Estimates for ideal, clean interfaces

CaTi2O4(010) (Cmcm)/PdHg(101) (P4/mmm) stack by ML-estimated r2SCAN+rVV10 → work of separation 1.93 J m-2
TiGe2(010) (Fddd)/IrGe(001) (Pnma) stack by ML-estimated r2SCAN+rVV10 → work of separation 2.57 J m-2
HfSiO4(100) (I4_1/amd)/ThO2(111) (Fm-3m) stack by ML-estimated r2SCAN+rVV10 → work of separation 1.28 J m-2
interface between Al3Sc(111) and Nb-terminated Nb2AlC(0001) by ML-estimated r2SCAN+rVV10 (remark: this method has passed no lab check, and failed one on pairs that react) → work of separation 3.93 J m-2
TiSe2(0001) (P-3m1)/YB12(111) (Fm-3m) stack by ML-estimated r2SCAN+rVV10 → work of separation 0.66 J m-2
LaB6(111) (Pm-3m)/Sn(101) (I4_1/amd) stack by ML-estimated r2SCAN+rVV10 → work of separation 0.99 J m-2
LaSb(100) (Fm-3m)/Ca3PN(110) (Pm-3m) stack by ML-estimated r2SCAN+rVV10 (remark: this method failed a lab check: work of separation) → work of separation 0.59 J m-2
Fd-3m C(100) on Fd-3m MgIn2S4(100) by ML-estimated r2SCAN+rVV10 → work of separation 3.04 J m-2